Surrogate-model predictions

Crystal & Functional & Remark & Work of separation [J/m²] \\
\hline
film of Hf$_5$Si$_3$(0001) on PtTe$_2$(0001) & ML-predicted r2SCAN+rVV10 & - & 2.19 \\
CuZn(110)/Ni$_2$B(112) interface & ML-predicted r2SCAN+rVV10 & this method has passed no lab check, and failed one on pairs that react & 3.39 \\
film of HfSi(210) on Ti$_2$O(01-11) & ML-predicted r2SCAN+rVV10 & - & 2.71 \\
film of Re(0001) on tetragonal MoO$_2$(100) & ML-predicted r2SCAN+rVV10 & - & 3.26 \\
Pnma Pt2Ge3(100) on P42/mnm ZnF2(100) & ML-predicted r2SCAN+rVV10 & this method failed a lab check: work of separation & 0.59 \\
film of Ir(111) on Ir$_3$Si(101) & ML-predicted r2SCAN+rVV10 & - & 5.12 \\
film of PtSn$_2$(110) on cubic GaN(110) & ML-predicted r2SCAN+rVV10 & this method failed a lab check: work of separation & 1.49 \\
Pnma ZrPtGe(001) on C2/m As2Te3(100) & ML-predicted r2SCAN+rVV10 & this method failed a lab check: work of separation & 1.08 \\
Y(0001) on WO3(010) (monoclinic tungsten trioxide structure) & ML-predicted r2SCAN+rVV10 & this method failed a lab check: a work of adhesion's change between two substrates & 3.84 \\
P6/mmm YbSi2(11-20) on Pm-3m LuPd(110) & ML-predicted r2SCAN+rVV10 & - & 2.01 \\
film of Pt$_3$Si(110) on Fe(100) & ML-predicted r2SCAN+rVV10 & - & 3.96 \\
film of ScPt(110) on ZnGeN$_2$(010) & ML-predicted r2SCAN+rVV10 & this method failed a lab check: work of separation & 2.7 \\
film of Sc$_3$InN(111) on AlInN$_2$(010) [wurtzite (10-10)] & ML-predicted r2SCAN+rVV10 & this method failed a lab check: work of separation & 3.27 \\
film of bcc W(110) on hexagonal GaN(11-20) & ML-predicted r2SCAN+rVV10 & this method failed a lab check: work of separation & 3.04 \\
film of YNi$_2$(100) on GaAs(100) & ML-predicted r2SCAN+rVV10 & this method failed a lab check: work of separation & 2.64 \\
film of V(110) on WTe$_2$(001) & ML-predicted r2SCAN+rVV10 & - & 1.83 \\
film of Zr$_3$O(0001) on TiSi$_2$(001) (Fddd) & ML-predicted r2SCAN+rVV10 & - & 4.03 \\
film of CuS$_2$(110) on PbF$_2$(110) & ML-predicted r2SCAN+rVV10 & this method failed a lab check: work of separation & 0.47 \\
R-3m PtCoO2(0001) on Fd-3m Gd2Ti2O7(100) & ML-predicted r2SCAN+rVV10 & this method failed a lab check: work of separation & 1.82 \\
film of CrO$_2$(110) on RuAl(110) & ML-predicted r2SCAN+rVV10 & - & 2.54 \\
film of RuAl$_2$(001) on SrCaSi(001) & ML-predicted r2SCAN+rVV10 & - & 1.87 \\
film of VN(100) on ScNi$_2$(110) & ML-predicted r2SCAN+rVV10 & - & 2.85 \\
Pm-3m TbMg(100) on I41/a CaWO4(001) & ML-predicted r2SCAN+rVV10 & this method failed a lab check: work of separation & 2.52 \\
film of Cr$_2$AlC(0001) on perovskite CaSnO$_3$(100) & ML-predicted r2SCAN+rVV10 & this method failed a lab check: work of separation & 3.15 \\
film of NbC(100) on BP(110) & ML-predicted r2SCAN+rVV10 & this method failed a lab check: work of separation & 1.3 \\
Immm V3B4(110) on Fm-3m Al(110) & ML-predicted r2SCAN+rVV10 & - & 3.05 \\
film of Cu$_2$HgSiTe$_4$(110) on Na$_2$Se(110) & ML-predicted r2SCAN+rVV10 & - & 0.74 \\
Pm-3m TiRu(111) on F-43m CdSe(111)A & ML-predicted r2SCAN+rVV10 & this method failed a lab check: work of separation & 2.24 \\
film of ThSiO$_4$(110) on Sr$_2$Si(100) & ML-predicted r2SCAN+rVV10 & - & 0.91 \\
film of IrO$_2$(101) on Li$_3$Sb(111) & ML-predicted r2SCAN+rVV10 & this method failed a lab check: work of separation & 1.81 \\
film of FePt(001) on Pb$_2$ZrTiO$_6$(110) [perovskite (100)] & ML-predicted r2SCAN+rVV10 & this method failed a lab check: work of separation & 1.67 \\
film of LuVO$_4$(100) on Ac$_2$O$_3$(0001) & ML-predicted r2SCAN+rVV10 & - & 1.36 \\